Ag (111) in contact with orthorhombic perovskite-type CaSnO3 (001) by ML-r2SCAN+rVV10 with HSE06 band edges -> Schottky barrier height for electrons 0.91 eV
AlCr2C (space group P63/mmc), (10-10) surface plane by ML-r2SCAN -> adsorption energy E_ads of H at the r2SCAN level -0.34 eV
MgSeO3 (space group Pnma), T = 300 K by ML-r2SCAN -> isotopically pure κ_ph 6.5 W m⁻¹ K⁻¹
Au7Mn5Sc7Zr (space group P63mc) by ML-r2SCAN -> plasma energy ħω_p 1.73 eV